* V(110)/LiCl(001) stack: ML-r²SCAN+rVV10 with HSE06 band edges electron barrier 2.76 eV